Output of a DFT surrogate (not calculations)

When non-crystalline germanium-silicon-arsenic-tellurium-selenium (23 at.% Ge, 9 at.% Si, 24 at.% As, 33 at.% Te and 11 at.% Se) is calculated with ML-r2SCAN+D3 (remark: a learned potential made the glass), the estimated gap without tail states is 1.16 eV.